Machine-learning estimates, not calculations

Compound, Space group, System, Functional, Result
zinc-blende ZnS, -, Re on Zn's site next to a vacancy of S, ML-estimated HSE06, binding energy for E_F pinned at mid-gap 0.68 eV
monoclinic ZrO2, P21/c, Co atom at an interstitial site beside a vacancy on the Zr site, surrogate HSE06, binding energy (positive if they attract) (Fermi level at mid-gap) 3.76 eV